Estimates, from a fitted model

Table. ML-estimated bulk modulus [GPa].
Co2.9In0.1O4, 210
Fe3P0.4S0.6, 150
Mg3Al6Tl3AsS16, 31
Ti0.852Nb0.232Al0.7328In0.1832, 120
HoCu9SbMo6O31, 75
RbGaSiO4, 52
P4132 Ni2Mo3C0.78N0.22, 330
P4/nmm ZnIF, 23
Cu0.17Ag0.83, 110
S2TiO4, 34
Hf3TiZnN2, 180
GdEr2, 43
Br3I2K5, 14
LiGa0.92Au0.08O2, 100
SrMg(TiO3)2, 170
Nb2Ge4S9, 32